Properties predicted by machine learning.

crystal  space group  system  functional  remark  result
Se$_{0.66}$Ge$_{0.27}$Te$_{0.07}$ glass  -  -  ML-r²SCAN+rVV10  a learned potential made the glass  formation energy -0.1 eV per atom
BeGeAs$_2$  Pna2$_1$, no. 33  $\mathrm{V_{Ge}}$  ML-HSE06  further charges may be stable  charge-state transition level (0/-) referenced to the VBM 0.9 eV
Se$_{0.82}$As$_{0.09}$Ti$_{0.09}$ glass  -  -  an ML model of a learned potential  -  mass density ρ$_m$ 4.1 g/cm^3
CsBaUSn$_9$S$_{19}$  P-1, no. 2  -  ML-r²SCAN+rVV10  -  predicted bandgap energy 0.7 eV
calcium uranate(001) surface  Pbcm, no. 57  from the bulk band edges  ML-r2SCAN  -  ionisation energy 5.9 eV
Ga2GeS  I-42d  -  ML-r2SCAN  without LO-TO splitting  highest phonon wavenumber at q = 0 (without LO–TO splitting) 317 1/cm
amorphous Y0.8Hf0.2O1.6 on GaN  -  -  ML-r²SCAN with hybrid band edges  a learned potential made the glass; this method failed a lab check  E$_c$(Y$_{0.8}$Hf$_{0.2}$O$_{1.6}$) - E$_c$(GaN) 1.5 eV
Zn$_2$GaSbN$_4$  I-42m, no. 121  -  ML-r2SCAN  -  incompressibility 164 GPa
In$_{0.25}$Al$_{0.75}$As$_{0.75}$Sb$_{0.25}$–Cd$_{0.4375}$Mg$_{0.5625}$S$_{0.5}$Se$_{0.5}$ heterointerface on Zn$_{0.5}$Mg$_{0.5}$Se(001)  -  -  ML-HSE06 with spin–orbit coupling  this method failed a lab check  E$_v$(In$_{0.25}$Al$_{0.75}$As$_{0.75}$Sb$_{0.25}$) - E$_v$(Cd$_{0.4375}$Mg$_{0.5625}$S$_{0.5}$Se$_{0.5}$) 1.7 eV
monolayer GeS on ZrSiSe  -  -  ML-r²SCAN+rVV10 with HSE06 band edges  this method failed a lab check  electron Schottky barrier 1.7 eV
NaPr2OsO6  P21/c  (010) surface, from the bulk band edges  ML-r2SCAN  4f levels left out  ionisation energy 4.9 eV
La$_4$O$_4$Te$_2$V  Amm2, no. 38  neutral $\mathrm{Vac_{O}}$, O-rich regime  ML-r2SCAN  -  energy of formation 6.5 eV
amorphous Si61Ca32P7 oxynitride with 47% N  -  -  ML-r²SCAN with HSE06's shift  a learned potential made the glass; this method failed a lab check  predicted Tauc band gap 5.1 eV
CsOs(PO$_4$)$_2$  P-3, no. 147  O vacancy migration, ion charge: -2, path: the easiest  ML-r²SCAN on a learned potential's paths  -  migration energy 1.2 eV
Gd3Nb2N6  I4/mmm  -  ML-r2SCAN  -  incompressibility 180 GPa
film of TiN (001) on C-terminated antiperovskite-type Ti$_3$AlC (001)  -  -  ML-r²SCAN+rVV10  this method failed a lab check  W$_{sep}$ 2.2 J/m2
LuTaOs$_2$(111) surface  Fm-3m, no. 225  -  ML-r2SCAN  -  E$_{vac}$ − E$_F$ 3.2 eV
Ag$_2$WSe$_4$  P-42m, no. 111  -  ML-HSE06  -  predicted bandgap energy 1.6 eV
TaCr7AuN18  Pmma  -  ML-r2SCAN  -  predicted bandgap energy 0.0 eV
chromium metal  Im-3m, no. 229  single manganese impurity atom  ML-r2SCAN  -  heat of solution with respect to the pure elemental solute 0.3 eV
GaSnNbO$_6$(101) surface  I-4, no. 82  -  ML-r2SCAN  -  γ$_{surf}$ 1.1 J/m2
amorphous Zr0.6Si0.4O2 on Si  -  -  ML-r²SCAN with hybrid band edges, after melting in r²SCAN  this method failed a lab check  E$_c$(Zr$_{0.6}$Si$_{0.4}$O$_2$) - E$_c$(Si) 1.6 eV
CaTiO$_3$–AgTaO$_3$ heterointerface on Sr$_{0.5}$Pb$_{0.5}$Ti$_{0.75}$Ge$_{0.25}$O$_3$(001)  -  -  an ML model of a dielectric-dependent hybrid with spin–orbit coupling  this method failed a lab check  E$_v$(CaTiO$_3$) - E$_v$(AgTaO$_3$) -0.5 eV
1L-h-BN supported on Ag (111)  -  -  ML-r²SCAN+rVV10 with HSE06 band edges  this method failed a lab check  electron Schottky barrier 2.7 eV
monoclinic NdBa2Cl7  P2_1/c, #14  -  ML-r²SCAN+rVV10 and HSE06  -  ε$_s$ 9
scandium(III) selenide  Fddd, no. 70  $\mathrm{F_{i}}$  an ML model of the study of a defect (r²SCAN, against HSE06's band edges)  further charges may be stable  defect formation energy for a midgap Fermi level, minimized over the allowed atomic chemical potentials 1.5 eV
K$_2$AgAs  Cmcm, no. 63  -  ML-G0W0 with spin-orbit coupling  -  predicted bandgap energy 2.0 eV
Sc$_3$AlN$_2$  Cmcm, no. 63  -  ML-r2SCAN  -  room-temperature resistivity 31 μΩ-cm
VNi$_2$Ga/3C-SiC (110) interface  -  -  ML-r2SCAN  -  interface energy 1.9 J/m2
GdYS$_2$(S$_2$)  P-3, no. 147  -  ML-r²SCAN0  -  optical permittivity ε$_{opt}$ 6.3
Ti$_2$FePtBi$_2$  I-42d, no. 122  -  ML-r2SCAN  -  effective hole mass 1.8 m_e
Ca$_6$LaPrAl$_2$O$_{12}$  P1, no. 1  -  ML-r2SCAN  -  incompressibility 112 GPa